Neural-network predictions for materials that may not exist (not simulated directly):

compound & space group & system & method & vacuum work function [eV] \\
\hline
Fe$_{3}$Sn$_{7}$ intermetallic & #4 & (001) slab & ML-LDA & 4.47 \\
HfRh$_{2}$Pt$_{8}$ intermetallic & #12 & (100) slab & ML-r²SCAN & 5.18 \\
Y$_{3}$Zn$_{8}$ intermetallic & #71 & (010) slab & ML-r²SCAN & 3.91 \\
rubidium uranium neptunium sulfide (Rb$_{3}$U$_{3}$NpS$_{8}$) & #166 & (0001) slab & ML-r²SCAN+rVV10 & 1.64 \\